Estimated by a model fitted to DFT

Calculations on a Mn–Sr defect pair (Mn_Ga–Sr_Ga) in GaN (gallium mononitride) with surrogate HSE (remark: shallow levels aren't counted) yield an E(-1/-2) - E_VBM of 2.43 eV.

Calculations on an As–B defect pair (As_N–B_Al) in AlN (aluminium nitride) with surrogate HSE (remark: shallow levels aren't counted) yield an E(+1/0) - E_VBM of 1.46 eV.